# A fitted model's guesses (not first-principles results)

ZnIn2SnO6 in R3, Cu(In)
functional: an ML model of the study of a defect (r2SCAN, against HSE06's band edges)
remark: further charges may be stable
energy of formation of the defect with the Fermi energy at the gap centre, in the growth limit that favours it: 1.2 eV

antifluorite potassium telluride, Sb(Te), defect formation energy minimized over growth conditions
functional: ML-r2SCAN+rVV10 with HSE06 band edges
remark: further charges may be stable
midgap formation energy: 0.8 eV

Ag2Ga2Te3S in C2, P(S)
functional: an ML model of the study of a defect (r2SCAN+rVV10, against HSE06's band edges)
remark: further charges may be stable
energy of formation of the defect with the Fermi energy at the gap centre, in the growth limit that favours it: 0.5 eV

LuPaO4 in C2/m, Sr(Lu), defect formation energy minimized over growth conditions
functional: ML-r2SCAN with HSE06 band edges
remark: further charges may be stable
midgap formation energy: 0.5 eV